ML-r2SCAN meta-GGA predicts that amorphous As59Ga25In16 oxide (remark: a learned potential made the glass) has a static relative permittivity of 10.

an ML model of the study of adsorption in HSE06+D4 (starting from r2SCAN+rVV10's structures) gives the Sc3Ag3Ga8(101) surface (Immm, #71) a HSE06-D4 Ead of S of -2.2 eV.

ML-DFT (PBEsol) predicts that V2AlB6 (P6/mmm, #191) has an E_form of -0.5 eV atom⁻¹.

ML-r2SCAN meta-GGA gives Ca10Zn2Co3O20 (P4mm, #99) a shear modulus of 59 GPa.

an ML model of the study of a defect (r2SCAN, against HSE06's band edges) predicts that B substituting for Si in KSi2P3 (C2/c, #15) (remark: further charges may be stable) has a defect formation energy at mid-gap under the most favorable growth conditions of 1.3 eV.

ML-HSE06 hybrid DFT gives Na5AgBr6 (C2/m, #12) a predicted VBM–CBM gap of 4.3 eV.

ML-r2SCAN+rVV10 with HSE06 band edges predicts that a cubic LiI (100)/cubic Ge (110) stack has a valence band step from Ge to LiI of -2.2 eV.

ML-r2SCAN+rVV10 predicts that a-SiZrHfOxNy (Si:Zr:Hf = 40:37:23, O:N = 73:27) (remark: a learned potential made the glass) has a formation energy of -2.8 eV atom⁻¹.

ML-r2SCAN meta-GGA predicts that crystalline FeC on amorphous ZrO2 (remark: a learned potential made the glass) has a work of separation W_sep without relaxation of 1.6 J m⁻².

ML-r2SCAN and r2SCAN+rVV10 gives KRb3Sc4P8S28 (P-1, #2) an ε_inf of 4.4.

ML-r2SCAN+rVV10 predicts that KAlAsO3 (C2, #5) has a shear modulus of 21 GPa.

ML-r2SCAN+rVV10 gives amorphous Sn41Sb25Ga17Zr17 oxide (remark: a learned potential made the glass) a gravimetric density of 6.0 g/cm3.

ML-r2SCAN meta-GGA predicts that the Sc3TeAs(10-14) surface (R-3, #148) has a workfunction of 3.1 eV.

ML-r2SCAN+rVV10 with HSE06 band edges gives the RuAl (110)/1L-GaS junction (remark: this method failed a lab check) an n-SBH of 0.9 eV.

ML-r2SCAN+rVV10 gives Rb2AgNbSe4 (Fddd, #70) a shear modulus of 8 GPa.

ML-r2SCAN+rVV10 predicts that CdMgTe2 (Pna21) has a hole effective mass of 1.0 m_e.